Estimates for ideal, clean interfaces

According to ML-predicted r2SCAN+rVV10, LiPd(10-11) (P-6m2) on TaIr3(111) (Pm-3m) has a W_sep of 3.65 J/m^2.

According to ML-predicted r2SCAN+rVV10, Cu3Au(111) on La2O3(0001) (A-type sesquioxide structure) (remark: this method failed a lab check: a work of adhesion's change between two substrates) has a W_sep of 0.89 J/m^2.